# A fitted model's guesses

Q: What does ML-r²SCAN+rVV10 give for amorphous Si59B32N9 at 2.800 g/cm³ (remark: a learned potential made the glass)?
A: The formation energy is 0.15 eV/atom.

Q: What does ML-r²SCAN+rVV10 give for a-Ti0.76Zn0.24O1.76 (remark: a learned potential made the glass)?
A: The formation energy is -3.00 eV/atom.

Task: estimate the ML-r²SCAN+rVV10 result for a-SiYOxNy (Si:Y = 95:5, O:N = 95:5) (remark: a learned potential made the glass).
Answer: formation energy -2.88 eV/atom

Q: What does ML-r²SCAN+rVV10 give for amorphous W55Si38La7 oxide (remark: a learned potential made the glass)?
A: The formation energy is -2.55 eV/atom.

Task: estimate the ML-r²SCAN+rVV10 result for amorphous Si68N27H5 at 2.709 g/cm³ (remark: a learned potential made the glass).
Answer: formation energy -0.30 eV/atom

Task: estimate the ML-r²SCAN+rVV10 result for a-AlSiOxNy (Al:Si = 68:32, O:N = 55:45) (remark: a learned potential made the glass).
Answer: formation energy -2.23 eV/atom

Task: estimate the ML-r²SCAN+rVV10 result for a-N0.63Si0.37 (2.268 g/cm3) (remark: a learned potential made the glass).
Answer: formation energy -0.80 eV/atom

Q: What does ML-r²SCAN+rVV10 give for a-ZrSrSiOxNy (Zr:Sr:Si = 59:22:19, O:N = 57:43) (remark: a learned potential made the glass)?
A: The formation energy is -2.59 eV/atom.

Q: What does ML-r²SCAN+rVV10 give for amorphous Si43Sr37B20 oxide (remark: a learned potential made the glass)?
A: The formation energy is -3.07 eV/atom.

Q: What does ML-r²SCAN+rVV10 give for amorphous Hf73Ge27 oxide (remark: a learned potential made the glass)?
A: The formation energy is -3.18 eV/atom.

Q: What does ML-r2SCAN meta-GGA give for B23Co64Sc13 metallic glass (remark: a learned potential made the glass)?
A: The formation energy is -0.11 eV/atom.

Task: estimate the ML-r²SCAN+rVV10 result for amorphous Hf58Sr37Y5 oxide (remark: a learned potential made the glass).
Answer: formation energy -3.61 eV/atom